| formula | theory | remark | ΦBn [eV] |
|---|---|---|---|
| single-layer Bi2Te3 supported on TiSe2 | ML-r2SCAN+rVV10 with HSE06 band edges | this method failed a lab check | 0.26 |
| monolayer WS2 on HfN(100) | ML-r2SCAN+rVV10 with HSE06 band edges | this method failed a lab check | 0.29 |
| monolayer GaSe on MoSi2(110) | ML-r2SCAN+rVV10 with HSE06 band edges | this method failed a lab check | 0.62 |
| single-layer MoSe2 supported on Ni(111) | ML-r2SCAN+rVV10 with HSE06 band edges | this method failed a lab check | 0.82 |
| single-layer MoSSe (S side down) supported on In(101) | ML-r2SCAN+rVV10 with HSE06 band edges | this method failed a lab check | 0.18 |
| single-layer MoS2 supported on NiTe2 | ML-r2SCAN+rVV10 with HSE06 band edges | this method failed a lab check | 0.54 |
| single-layer phosphorene supported on Sb(01-12) | ML-r2SCAN+rVV10 with HSE06 band edges | this method failed a lab check | 0.50 |
| single-layer PdSe2 supported on Cu3Au(111) | ML-r2SCAN+rVV10 with HSE06 band edges | this method failed a lab check | 0.86 |
| monolayer BiOBr on Cu(110) | ML-r2SCAN+rVV10 with HSE06 band edges | this method failed a lab check | -0.58 |
| single-layer PtS2 supported on TiC(100) | ML-r2SCAN+rVV10 with HSE06 band edges | this method failed a lab check | 0.72 |
| single-layer α-In2Se3 (tetrahedral In down) supported on Co(10-10) | ML-r2SCAN+rVV10 with HSE06 band edges | this method failed a lab check | 0.20 |
| single-layer PbI2 supported on Nb(110) | ML-r2SCAN+rVV10 with HSE06 band edges | this method failed a lab check | 1.08 |
| monolayer ZrS2 on TiTe2 | ML-r2SCAN+rVV10 with HSE06 band edges | this method failed a lab check | 0.28 |
| single-layer α-In2Se3 (octahedral In down) supported on ZrTe2 | ML-r2SCAN+rVV10 with HSE06 band edges | this method failed a lab check | -0.11 |
| monolayer antimonene on TaN(100) | ML-r2SCAN+rVV10 with HSE06 band edges | this method failed a lab check | 0.77 |
| single-layer PtTe2 supported on Au(110) | ML-r2SCAN+rVV10 with HSE06 band edges | this method failed a lab check | 0.74 |